Rough figures, taken from calculations and perturbed at random.

In approximate HSE, the binding energy (neutral pair from neutral constituents, positive if bound) associated with F on O's site next to Ti on Ga's site in β-Ga2O3 (C2/m) is about -0.3 eV.
Note that the approximate r²SCAN 3D migration barrier for Ru(i) migration in ZnO (q=+3, unpaired electrons: 1) (remark: The search reached its limit of time before it had tried every likely hop, so a lower path is likelier than usual) is about 1.70 eV.
We consider In for Si in plane 1 (site 1, with 1 Hf and 4 Si as neighbours) at a contact of amorphous Hf0.50Si0.50 on Si, sample 4, for which the approximate r²SCAN (VASP, relaxed, spin orbit: False) segregation energy relative to the bulk is -1.2 eV.
According to approximate HSE, the metastable (+1/0) charge transition level above the VBM for Mg(Al)-V(Al) in AlN (remark: Mg_Al–v_Al can rearrange into a lower defect) equals 0.30 eV.
Based on approximate HSE, the binding energy (neutral pair from neutral constituents, positive if bound) for Ge(Ga)-Hf(Ga) in monoclinic Ga2O3 is estimated at about -0.24 eV.
